{"formula": "Ti3Pd5 on AlGaN2(000-1)", "xc": "ML-DFT-r2SCAN", "interfacial energy [J m⁻²]": 0.7}
{"formula": "ZrCu5/O-terminated diamond(001) interface", "xc": "ML-DFT-r2SCAN", "interfacial energy [J m⁻²]": -3.9}